Estimates from a network trained on simulations for known or invented materials (not first-principles results)

## Pb (111)/SrMoO$_{4}$ (001)
ML-r²SCAN+rVV10 with HSE06 band edges results
n-SBH: 0.86 eV

## W (110)/β-gallia-type Ga$_{2}$O$_{3}$ (010)
ML-r²SCAN+rVV10 with HSE06 band edges results
n-SBH: 0.57 eV

## TiAl (101)/CeO$_{2}$ (110)
ML-r²SCAN+rVV10 with HSE06 band edges results
n-SBH: 0.54 eV

## Sn (100)/Zr-ended SrZrO$_{3}$ (010)
ML-r²SCAN+rVV10 with HSE06 band edges results
n-SBH: 1.74 eV